- V$_{2}$MnZnIr$_{2}$Al$_{2}$ (P-4m2, No. 115): ML-r2SCAN meta-GGA reflectance (λ = 633 nm) 52 %
- Sn$_{3}$Zn$_{2}$ (P6$_{3}$/mmc, No. 194): ML-r2SCAN meta-GGA reflectance (λ = 633 nm) 82 %
- SrGa$_{2}$Sb$_{2}$ (Ima2, No. 46): ML-r2SCAN+rVV10 reflectance (λ = 633 nm) 46 %
- La2IrBaSn4 (Amm2): ML-r2SCAN meta-GGA reflectance (λ = 633 nm) 46 %